| compound | space group | case | theory | energy to exchange two nearby atoms [eV] |
|---|---|---|---|---|
| Cd16FeSn7As32 | Pbca | paired Cd-on-Sn and Sn-on-Cd antisites, charge: 0 | ML-r²SCAN+rVV10 | 0.38 |
| In3Ge2 | P-3 | paired Ge-on-In and In-on-Ge antisites, charge: 0 | ML-r2SCAN | 0.71 |